# Properties predicted by machine learning for possibly hypothetical materials (not calculations)

Within ML-r2SCAN, Ir2AuTl (F-43m) is found to have a bulk elastic modulus of 184 GPa.
Li8Mn4Sn5O18 (P21/m) was studied in ML-r2SCAN+U, where its bulk elastic modulus equals 109 GPa.
TlCuTeS3 (P21) was studied in ML-r2SCAN+rVV10, where its bulk elastic modulus equals 26 GPa.
Within ML-r2SCAN, Ba2VAuIn4 (Amm2) is found to have a bulk elastic modulus of 42 GPa.